# Machine-learning estimates for materials that may not exist (not simulated directly)

Calculations on a-Ge$_{28}$Sb$_{12}$Si$_{14}$Te$_{46}$ with ML-r2SCAN meta-GGA (remark: a learned potential made the glass) yield a static k value of 23.2. With ML-r2SCAN meta-GGA, we obtain for amorphous Si74Al26 oxide (remark: a learned potential made the glass) a static k value of 4.46. With ML-r2SCAN meta-GGA, we obtain for a-Al$_{0.82}$Lu$_{0.18}$O$_{1.5}$ (remark: a learned potential made the glass) a static k value of 9.6. With ML-r2SCAN meta-GGA, we obtain for a-Si-H (10 at.% H, balance Si, ρ = 2.174 g/cm³) (remark: a learned potential made the glass) a static k value of 14.9. With ML-r2SCAN meta-GGA, we obtain for amorphous W61Ge27Ni6Al6 oxide (remark: a learned potential made the glass) a static k value of 8.3. Calculations on a-Nb$_{0.48}$Ti$_{0.28}$Bi$_{0.15}$Al$_{0.09}$O$_{2.12}$ with ML-r2SCAN meta-GGA (remark: a learned potential made the glass) yield a static k value of 25.0. Calculations on a-B$_{0.58}$In$_{0.33}$Bi$_{0.09}$O$_{1.5}$ with ML-r2SCAN meta-GGA (remark: a learned potential made the glass) yield a static k value of 10.0. With ML-r2SCAN meta-GGA, we obtain for a-Si$_{0.85}$Zr$_{0.1}$B$_{0.05}$O$_{1.975}$ (remark: a learned potential made the glass) a static k value of 4.46. Calculations on a-La$_{0.7}$Ti$_{0.19}$Nb$_{0.11}$O$_{1.705}$ with ML-r2SCAN meta-GGA (remark: a learned potential made the glass) yield a static k value of 24.8. Calculations on amorphous Al36N64 at 2.637 g/cm³ with ML-r2SCAN meta-GGA (remark: a learned potential made the glass) yield a static k value of 9.8. With ML-r2SCAN meta-GGA, we obtain for amorphous Bi93Sr7 oxide (remark: a learned potential made the glass) a static k value of 23.6. With ML-r2SCAN meta-GGA, we obtain for a-Zr$_{0.74}$Hf$_{0.11}$Ba$_{0.1}$Al$_{0.05}$O$_{1.875}$ (remark: a learned potential made the glass) a static k value of 21.0.